Estimated by a model fitted to DFT

We ran ML-r²SCAN+rVV10 on P63/mmc Os(0001) on P63/mmc TaS2(0001) and found that its work per unit area to separate the interface into two free surfaces is 1.98 J m⁻². When a film of TaS<sub>2</sub>(0001) on Bi<sub>2</sub>O<sub>2</sub>Te(112) is calculated with ML-r²SCAN+rVV10 (remark: this method failed a lab check: work of separation), the work per unit area to separate the interface into two free surfaces is 0.51 J m⁻². We ran ML-r²SCAN+rVV10 on a film of ZrMo<sub>2</sub>(100) on tetragonal YSi<sub>2</sub>(101) and found that its work per unit area to separate the interface into two free surfaces is 3.79 J m⁻². When a film of TiRu(110) on Zr(0001) is calculated with ML-r²SCAN+rVV10, the work per unit area to separate the interface into two free surfaces is 4.34 J m⁻². We ran ML-r²SCAN+rVV10 on Pm-3m BaSnO3(100) on Cmce LaOS(201) and found that its work per unit area to separate the interface into two free surfaces is 1.7 J m⁻². We ran ML-r²SCAN+rVV10 on a film of Bi<sub>2</sub>O<sub>2</sub>S(021) on La<sub>2</sub>O<sub>2</sub>S(0001) and found that its work per unit area to separate the interface into two free surfaces is 0.7 J m⁻². We ran ML-r²SCAN+rVV10 on Fd-3m YIr2(111) on P4/nmm BiOCl(001) (remark: this method failed a lab check: work of separation) and found that its work per unit area to separate the interface into two free surfaces is 1.27 J m⁻². We ran ML-r²SCAN+rVV10 on a film of TiAlN<sub>2</sub>(110) [rock salt (100)] on LaAsTe(100) (remark: this method failed a lab check: work of separation) and found that its work per unit area to separate the interface into two free surfaces is 0.63 J m⁻². When a film of AgCuS(110) on Sm<sub>2</sub>O<sub>2</sub>Se(01-11) is calculated with ML-r²SCAN+rVV10, the work per unit area to separate the interface into two free surfaces is 0.6 J m⁻². We ran ML-r²SCAN+rVV10 on a film of LuPd(100) on Na(100) and found that its work per unit area to separate the interface into two free surfaces is 1.37 J m⁻². When a film of ZrGe<sub>2</sub>(010) on HgF<sub>2</sub>(100) is calculated with ML-r²SCAN+rVV10 (remark: this method failed a lab check: work of separation), the work per unit area to separate the interface into two free surfaces is 3.91 J m⁻². When R32 Ni3S2(10-11) on I4/m Zr5Te4(100) is calculated with ML-r²SCAN+rVV10, the work per unit area to separate the interface into two free surfaces is 0.61 J m⁻². When a film of Nb<sub>4</sub>AlC<sub>3</sub>(0001) on CdTe(100) is calculated with ML-r²SCAN+rVV10 (remark: this method failed a lab check: work of separation), the work per unit area to separate the interface into two free surfaces is 2.06 J m⁻². When a film of OsSi(100) on Si(111) is calculated with ML-r²SCAN+rVV10, the work per unit area to separate the interface into two free surfaces is 3.68 J m⁻². When a film of Hf<sub>2</sub>N<sub>2</sub>S(01-11) on ZrS<sub>2</sub>(0001) is calculated with ML-r²SCAN+rVV10, the work per unit area to separate the interface into two free surfaces is 0.37 J m⁻². When I41/amd WB(001) on Fm-3m Ir2P(110) is calculated with ML-r²SCAN+rVV10, the work per unit area to separate the interface into two free surfaces is 4.15 J m⁻². We ran ML-r²SCAN+rVV10 on a film of Pt<sub>5</sub>Se<sub>4</sub>(001) on Hf(10-11) and found that its work per unit area to separate the interface into two free surfaces is 3.35 J m⁻². We ran ML-r²SCAN+rVV10 on a film of Ti<sub>5</sub>Si<sub>3</sub>(10-10) on Ba<sub>2</sub>OTe(001) (remark: this method failed a lab check: work of separation) and found that its work per unit area to separate the interface into two free surfaces is 0.93 J m⁻². We ran ML-r²SCAN+rVV10 on Pt(001) on HfGeO4(112) (scheelite structure) (remark: this method failed a lab check: a work of adhesion's change between two substrates) and found that its reversible work per unit area to separate the interface into two free surfaces is 1.69 J m⁻². When a film of monoclinic MoO<sub>2</sub>(100) on Ba<sub>3</sub>MgNb<sub>2</sub>O<sub>9</sub>(0001) is calculated with ML-r²SCAN+rVV10 (remark: this method failed a lab check: work of separation), the work per unit area to separate the interface into two free surfaces is 1.42 J m⁻². When a film of Pd(110) on AgCu<sub>2</sub>PS<sub>4</sub>(110) is calculated with ML-r²SCAN+rVV10 (remark: this method failed a lab check: work of separation), the work per unit area to separate the interface into two free surfaces is 1.65 J m⁻². When P6422 TaSi2(10-11) on Fd-3m LaPt2(111) is calculated with ML-r²SCAN+rVV10, the work per unit area to separate the interface into two free surfaces is 3.32 J m⁻². We ran ML-r²SCAN+rVV10 on Fm-3m Pt(100) on Fd-3m LaRu2(111) and found that its work per unit area to separate the interface into two free surfaces is 4.01 J m⁻². When a film of Ti<sub>3</sub>AlN(100) on SrBi<sub>2</sub>O<sub>4</sub>(100) is calculated with ML-r²SCAN+rVV10 (remark: this method failed a lab check: work of separation), the work per unit area to separate the interface into two free surfaces is 0.75 J m⁻². When a film of ZnSnP<sub>2</sub>(110) on CoF<sub>2</sub>(100) is calculated with ML-r²SCAN+rVV10, the work per unit area to separate the interface into two free surfaces is 0.62 J m⁻². When a film of CrCl<sub>3</sub>(0001) on GeF<sub>2</sub>(101) is calculated with ML-r²SCAN+rVV10, the work per unit area to separate the interface into two free surfaces is 0.2 J m⁻². We ran ML-r²SCAN+rVV10 on a film of PtSn(10-11) on TiN(100) and found that its work per unit area to separate the interface into two free surfaces is 2.04 J m⁻². We ran ML-r²SCAN+rVV10 on a film of Pd<sub>7</sub>Se<sub>4</sub>(010) on K(100) and found that its work per unit area to separate the interface into two free surfaces is 1.42 J m⁻². When a film of MnAs(10-10) on fcc Co(100) is calculated with ML-r²SCAN+rVV10, the work per unit area to separate the interface into two free surfaces is 2.8 J m⁻². When Fm-3m TiC(100) on Pm-3m TiIr3(110) is calculated with ML-r²SCAN+rVV10, the work per unit area to separate the interface into two free surfaces is 3.74 J m⁻². When Ga(010) on Ni2Si(210) (Co2Si structure) is calculated with ML-r²SCAN+rVV10 (remark: this method has passed no lab check, and failed one on pairs that react), the reversible work per unit area to separate the interface into two free surfaces is 2.66 J m⁻². When the Ti<sub>5</sub>Si<sub>3</sub>(10−10)/Al(001) interface is calculated with ML-r²SCAN+rVV10 (remark: this method has passed no lab check, and failed one on pairs that react), the reversible work per unit area to separate the interface into two free surfaces is 2.81 J m⁻².